Machine-learned estimates follow: all values approximate what the named method would give, and none is a calculation or measurement. Some random noise has been added.

Here the interfacial segregation energy (energy at the preferred interface site, taking the semiconductor interior as zero) for Zn substituting for Si at the interface of Si(110) with an overlayer of Ti (remark: an idealized interface) is given by estimated r2SCAN meta-GGA as -2.1 eV.
With estimated r2SCAN+rVV10, the relaxed work of separation for Al3Sc(111) in contact with Zr-terminated ZrB2(0001) across an interface containing Ti at an areal density of 8.9 nm^-2 (remark: this method has passed no lab check, and failed one on pairs that react) is 3.5 J m-2.
Property: relaxed work of adhesion; system: the interface between Sn(100) and LiTaO3(11-20) containing a sheet density of 2.5e14 Mn atoms per cm² (remark: not checked against measurements); estimated r2SCAN meta-GGA value: 0.25 J m-2.
For the complex formed when F at an interstitial site joins a monovacancy with two As substituted in its first shell in diamond cubic silicon (Fd-3m) (remark: all defects neutral), we find the estimated HSE06 hybrid DFT stepwise interstitial binding energy to be about 2.90 eV.
Checked the estimated HSE06 hybrid DFT binding energy for neutral defects (positive = bound) for a vanadium interstitial defect adjacent to substitutional Y on the Si site in quartz (SiO$_{2}$) (P3$_{2}$21) and got about 7.4 eV.
Our estimated r2SCAN meta-GGA estimate of the relaxed work of separation (cost per unit area of detaching the film, with the impurity on the more favourable face) for Al(111) on C49-type TiSi2(010) with Si impurities at 1.0e15 cm⁻² trapped beneath the film (remark: not checked against measurements) is 1.4 J m-2.
The estimated HSE06 hybrid DFT functional places the E$_{b}$ (neutral pair from neutral constituents, positive means attraction) for Te on O's site next to interstitial Al in Si2N2O (Cmc21) at 0.38 eV.
For the antimony–tantalum complex (SbO–TaSi) in sinoite (Si2N2O), estimated HSE06 hybrid DFT gives the binding energy (positive if they attract) (between neutral defects) as 2.9 eV.
The estimated HSE06 hybrid DFT data give the association energy (positive if bound) for neutral defects for the Sr_Ga-Zn_Ga complex in monoclinic gallium(III) oxide as 0.48 eV.
We report the estimated r2SCAN+rVV10 interfacial work of separation (both surfaces relaxed, impurity retained by the one that binds it more strongly) for the Re(0001)/YVO4(100) interface after the addition of 7.9e14 Zr atoms per square centimetre (remark: this method failed a lab check: a work of adhesion's change between two substrates) as 2.6 J m-2.
For a system consisting of the complex formed by substitutional calcium and substitutional gold in diamond cubic Si, the estimated HSE06 hybrid DFT association energy for neutral defects (> 0 is attractive) is about 1.7 eV.
Estimated r2SCAN meta-GGA | the Cu(111)/baddeleyite-type HfO2(-111) junction incorporating C at an areal density of 9.2 nm^-2 (remark: not checked against measurements) | work of separation | 0.0 J m-2
[estimated HSE06 hybrid DFT] The binding energy (positive if they attract) (between neutral defects) for the complex formed by gold substituting for lanthanum and tin substituting for lanthanum in A-lanthanum sesquioxide is 3.4 eV.
The table lists the estimated HSE06 hybrid DFT E_bind (positive if bound) for neutral defects for Cl on C's site next to interstitial H in 3C-SiC (F-43m) as about 1.3 eV.
Turning to an interface holding B at 2/3 monolayer coverage between Al3Sc(111) and HfC(001) (remark: this method has passed no lab check, and failed one on pairs that react), the estimated r2SCAN+rVV10 interfacial work of separation amounts to about 3.24 J m-2.
The estimated r2SCAN meta-GGA value of the segregation energy (energy change on moving the dopant from inside the semiconductor to its most stable interface site) for HfGe on Si(110) with substitutional Sn at the interface (remark: an idealized interface) is about -0.6 eV.
Estimated HSE06 hybrid DFT | a complex of a substitutional As impurity at the C site and a substitutional B impurity at the Si site in zinc-blende carborundum | pair binding energy (neutral pair from neutral constituents, isolated defects minus complex) | about 3.2 eV
